Ba2In6SnGe (C2/m)
functional: ML-r2SCAN
absorption of a small sphere in water (700 to 1350 nm): 3.83 μm²/μm³

La2RhCu3 (Pmm2, #25)
functional: ML-r2SCAN
absorption of a small sphere in water (700 to 1350 nm): 5.60 μm²/μm³

Bi2Zn4InSi3 (P-4m2)
functional: ML-r2SCAN
absorption of a small sphere in water (700 to 1350 nm): 3.51 μm²/μm³

PuRu (Pm-3m, #221)
functional: ML-r2SCAN
absorption of a small sphere in water (700 to 1350 nm): 4.00 μm²/μm³

PuZr (Im-3)
functional: ML-r2SCAN
absorption of a small sphere in water (700 to 1350 nm): 3.28 μm²/μm³

Nb2MoGe2 (P4/mbm, #127)
functional: ML-r2SCAN
absorption of a small sphere in water (700 to 1350 nm): 4.98 μm²/μm³

Y2Mg2Ag9Au9 (I4/mcm)
functional: ML-r2SCAN
absorption of a small sphere in water (700 to 1350 nm): 2.64 μm²/μm³

Ir6Al5B2 (P-62m)
functional: ML-r2SCAN
absorption of a small sphere in water (700 to 1350 nm): 6.51 μm²/μm³

TiMnCo2Rh2Sn2 (P-4m2, #115)
functional: ML-r2SCAN
absorption of a small sphere in water (700 to 1350 nm): 3.73 μm²/μm³

Sc2Ni2Cu (C2/c, #15)
functional: ML-r2SCAN
absorption of a small sphere in water (700 to 1350 nm): 5.11 μm²/μm³

Mg3RhAu2Tl3 (P-62m)
functional: ML-r2SCAN
absorption of a small sphere in water (700 to 1350 nm): 3.64 μm²/μm³

Pd3AgGe (Cmcm)
functional: ML-r2SCAN
absorption of a small sphere in water (700 to 1350 nm): 5.40 μm²/μm³

Y3AlCu2 (Cmmm, #65)
functional: ML-r2SCAN
absorption of a small sphere in water (700 to 1350 nm): 7.24 μm²/μm³

MgHfZrCu (P4mm, #99)
functional: ML-r2SCAN
absorption of a small sphere in water (700 to 1350 nm): 4.09 μm²/μm³

Y3Al4Si6 (P-3m1, #164)
functional: ML-r2SCAN
absorption of a small sphere in water (700 to 1350 nm): 6.08 μm²/μm³

Rh6Ga2C (P4/mmm)
functional: ML-r2SCAN
absorption of a small sphere in water (700 to 1350 nm): 3.51 μm²/μm³

Pd8IrSb2 (C2/m, #12)
functional: ML-r2SCAN
absorption of a small sphere in water (700 to 1350 nm): 4.08 μm²/μm³

Na3F4 (I4/mmm, #139)
functional: ML-r2SCAN
absorption of a small sphere in water (700 to 1350 nm): 13.1 μm²/μm³

SrAgSi (P2_1/c, #14)
functional: ML-r2SCAN
absorption of a small sphere in water (700 to 1350 nm): 5.65 μm²/μm³

Mg3Cu4Ge (P2/c, #13)
functional: ML-r2SCAN
absorption of a small sphere in water (700 to 1350 nm): 3.76 μm²/μm³

Sr5Ca4Al8SnGe (P-4m2, #115)
functional: ML-r2SCAN
absorption of a small sphere in water (700 to 1350 nm): 4.72 μm²/μm³

Ti2Ga9Zn (P4/mmm, #123)
functional: ML-r2SCAN
absorption of a small sphere in water (700 to 1350 nm): 2.58 μm²/μm³

Sr3Ni2Ge2N4 (P-3m1, #164)
functional: ML-r2SCAN+rVV10
absorption of a small sphere in water (700 to 1350 nm): 9.7 μm²/μm³

Zr4IrPd3 (Pm, #6)
functional: ML-r2SCAN
absorption of a small sphere in water (700 to 1350 nm): 5.38 μm²/μm³

Co5Rh3 (Cmmm, #65)
functional: ML-r2SCAN
absorption of a small sphere in water (700 to 1350 nm): 3.55 μm²/μm³

Au6Ag5Sn (P2/m, #10)
functional: ML-r2SCAN
absorption of a small sphere in water (700 to 1350 nm): 1.93 μm²/μm³

Sc4CuGeO (R-3m)
functional: ML-r2SCAN
absorption of a small sphere in water (700 to 1350 nm): 6.05 μm²/μm³

Ba2Ag3InZn4 (P-4m2, #115)
functional: ML-r2SCAN
absorption of a small sphere in water (700 to 1350 nm): 4.15 μm²/μm³

Ta4CrIn2Au2S12 (Pmm2, #25)
functional: ML-r2SCAN
absorption of a small sphere in water (700 to 1350 nm): 3.90 μm²/μm³

BaY2Co3Ir9Pt13 (P2/m, #10)
functional: ML-r2SCAN
absorption of a small sphere in water (700 to 1350 nm): 3.31 μm²/μm³

Sr2Ir3ZnTa4 (P-4m2, #115)
functional: ML-r2SCAN
absorption of a small sphere in water (700 to 1350 nm): 6.24 μm²/μm³

Zr2SPtN (P4/mmm)
functional: ML-r2SCAN
absorption of a small sphere in water (700 to 1350 nm): 7.70 μm²/μm³